Formula  Space group  Theory  ZPE [meV/atom]
Fr2SeBrCl5  P-1  ML-r2SCAN+rVV10  22.7
Sr3MgSiN4  Pnna  ML-r2SCAN  63.5
Ca3Ga3N5 (calcium gallium nitride)  P-1  ML-r2SCAN  62.6
RbPr(SO4)2  P-1  ML-r2SCAN  87
CsMgPS4  P21/m  ML-r2SCAN+rVV10  44.0
Na2GeO3  Cmc21  ML-r2SCAN  62.8
C6H16N6NiS2  P-1  ML-r2SCAN  209
Ra2YMn3O8 (radium yttrium manganese oxide)  P4/mmm  ML-r2SCAN+U  53.3
Ru2Nd3P (ruthenium neodymium phosphide)  Pm  ML-r2SCAN  24.2
C6H12N6O10Ni  P-1  ML-r2SCAN+rVV10  189
KV7Cr8Mo7AsO48  P42nm  ML-r2SCAN+U  75
AgBa4(PO4)3  C2/c  ML-r2SCAN  74.4
Rb3AsS4  Pnma  ML-r2SCAN+rVV10  29.5
Mg5N2Te2  Pbam  ML-r2SCAN  50.3
C6Pt6N4S2  P21/c  ML-r2SCAN+rVV10  90
Si2B2O7  P21/c  ML-r2SCAN  119